Machine-learning estimates, not calculations

We ran estimated r2SCAN+rVV10 on orthorhombic Pt₂Ge₃(100)/6H SiC(0001)B (remark: this method failed a lab check: work of separation) and found that its work of separation is 3.28 J/m². When cubic Fe(100)/CsCl-type LiTl(110) is calculated with estimated r2SCAN+rVV10, the work of separation is 2.47 J/m². We ran estimated r2SCAN+rVV10 on orthorhombic ZrSi(111)/bcc Ta(111) and found that its work of separation is 3.47 J/m². When rhombohedral KDyS₂(101̄1)/rhombohedral Sr₂NBr(101̄1) is calculated with estimated r2SCAN+rVV10, the work of separation is 0.81 J/m².